Calculated results with some random noise added

{"formula": "SiC", "sg": "F-43m", "case": "O migration by the vacancy mechanism, 3C, on Si's site, paired with a vacancy of Si, charge 0, unpaired electrons: 2", "xc": "approximate r2SCAN", "remark": "The search reached its limit of time before it had tried every likely hop, so a lower path is likelier than usual; In r2SCAN the search met a form with two or more host atoms on other elements' sites, 4.7 eV under the path's top; The r2SCAN search in 128 sites also met a path whose top is at only about 6.1 eV; If the spin changes on the way, to 0 unpaired electrons, the barrier in r2SCAN could be as low as 4.90 eV, or lower if opposite spins part; If the spin changes on the way, to 0 unpaired electrons, the barrier in HSE06 could be as low as 5.23 eV, or lower if opposite spins part; In r2SCAN, in the smaller cell, this record's own spin lies at only 5.03 eV at the highest saddle of the path with 0 unpaired electrons", "diffusion barrier (in all three dimensions) [eV]": 7.18}
{"formula": "YOF", "sg": "R-3m", "case": "migration of interstitial Ar, rhombohedral, charge 0", "xc": "approximate HSE06", "activation energy for migration (within the (0 0 1) plane) [eV]": 0.75}
{"formula": "HfZrO4", "case": "interstitially diffusing Ar [0], ordered ferroelectric", "xc": "approximate r2SCAN", "remark": "r2SCAN's barrier changed by -0.35 eV from the smaller supercell to the larger, so it may not be converged in the cell's size", "energy barrier for diffusion (excluding formation) (along [0 0 1]) [eV]": 1.26}
{"formula": "HfSiO4", "sg": "I41/amd", "case": "vacancy-mediated Cl diffusion, zircon-type, on O's site, paired with a vacancy of O, charge +1", "xc": "approximate HSE06", "remark": "At the highest saddle the closed shell isn't the lowest electronic state", "kinetic barrier to long-range diffusion (in all three dimensions) [eV]": 4.48}
{"formula": "SiGe", "sg": "F-43m", "case": "Zr_int [0], ordered zinc-blende, unpaired electrons: 2", "xc": "approximate HSE06", "activation energy for migration (in all three dimensions) [eV]": 1.88}
{"formula": "quartz-type GeO2", "case": "diffusing Be interstitials in charge state +2", "xc": "approximate r2SCAN", "migration barrier (along [0 0 1]) [eV]": 0.38}
{"formula": "LiTaO3", "sg": "R3c", "case": "Mn interstitial in charge state +2, rhombohedral, unpaired electrons: 5", "xc": "approximate HSE06", "migration barrier (in all three dimensions) [eV]": 2.24}
{"formula": "C", "sg": "Fd-3m", "case": "Ni on interstitial sites carrying total charge 0, diamond-cubic", "xc": "approximate r2SCAN", "long-range migration barrier (in all three dimensions) [eV]": 0.78}
{"formula": "silicon", "case": "diffusing Na interstitials in charge state +1", "xc": "approximate HSE06", "migration energy (in all three dimensions) [eV]": 1.01}
{"formula": "Y3Al5O12", "case": "Ga on interstitial sites [+3], garnet", "xc": "approximate r2SCAN", "migration energy (in all three dimensions) [eV]": 0.5}
{"formula": "Sc2O3", "sg": "Ia-3", "case": "F(i) carrying total charge -1, bixbyite", "xc": "approximate HSE06", "rate-limiting migration barrier (in all three dimensions) [eV]": 2.3}
{"formula": "wurtzite BeO", "case": "interstitially diffusing Pd in the 0 charge state", "xc": "approximate HSE06", "energy barrier for diffusion (excluding formation) (within the (0 0 1) plane) [eV]": 0.59}
{"formula": "Mo", "sg": "Im-3m", "case": "Ge(Mo) diffusing via V(Mo), bcc", "xc": "approximate r2SCAN", "long-range migration barrier (in all three dimensions) [eV]": 1.57}
{"formula": "Al2O3", "sg": "R-3c", "case": "sulfur migration by the interstitial mechanism, corundum, charge -2", "xc": "approximate r2SCAN", "long-range migration barrier (in all three dimensions) [eV]": 2.42}
{"formula": "InP", "sg": "F-43m", "case": "vacancy-mediated Se diffusion, zinc-blende, on P's site, paired with a vacancy of P, charge 0", "xc": "approximate r2SCAN", "diffusion barrier (in all three dimensions) [eV]": 2.61}
{"formula": "In2O3", "sg": "Ia-3", "case": "Ge migration by the vacancy mechanism, bixbyite, on In's site, paired with a vacancy of In, charge -2", "xc": "approximate r2SCAN", "activation energy for migration (in all three dimensions) [eV]": 2.32}
{"formula": "ZnTe", "sg": "F-43m", "case": "Na atom at an interstitial site with charge +1, zinc-blende", "xc": "approximate HSE06", "diffusion barrier (in all three dimensions) [eV]": 1.36}
{"formula": "SrTiO3", "sg": "I4/mcm", "case": "C on O moving with a neighbouring V_O in charge state 0, tetragonal", "xc": "approximate r2SCAN", "migration barrier (in all three dimensions) [eV]": 1.66}
{"formula": "YF3", "sg": "Pnma", "case": "Ta in interstitial configuration [+5], orthorhombic", "xc": "approximate HSE06", "remark": "The lowest form's or the saddle's largest moves, in the smaller cell and then in HSE06, add up to over 0.8 Å, so HSE06's value is less sure", "long-range migration barrier (along [0 1 0]) [eV]": 1.3}
{"formula": "zinc-blende ZnSe", "case": "H interstitial in charge state -1", "xc": "approximate HSE06", "activation energy for migration (in all three dimensions) [eV]": 1.41}
{"formula": "HfO2", "case": "Ta_Hf-V_Hf pair, q = -3, monoclinic", "xc": "approximate r2SCAN", "diffusion barrier (along [0 0 1]) [eV]": 3.47}
{"formula": "Si2N2O", "sg": "Cmc21", "case": "Sn atom at an interstitial site, q = +2, orthorhombic", "xc": "approximate HSE06", "activation energy for migration (along [0 0 1]) [eV]": 0.93}
{"formula": "BN", "case": "-2 state of substitutional Sn on the B sublattice diffusing with a B vacancy, zinc-blende", "xc": "approximate r2SCAN", "hopping barrier for long-range diffusion (in all three dimensions) [eV]": 3.99}
{"formula": "GaP", "sg": "F-43m", "case": "-3 state of the Al_Ga-V_Ga pair, zinc-blende", "xc": "approximate r2SCAN", "migration energy (in all three dimensions) [eV]": 2.33}